Estimates for ideal, clean interfaces

{"compound": "D03 LaMg3 (100) deposited on cubic AlP (110)", "method": "ML-predicted r²SCAN+rVV10", "remark": "this method failed a lab check: work of separation", "work of separation [J/m²]": 1.5}
{"compound": "cubic FeCo (110) deposited on half-Heusler ZrCoBi (110)", "method": "ML-predicted r²SCAN+rVV10", "remark": "this method failed a lab check: work of separation", "work of separation [J/m²]": 3.18}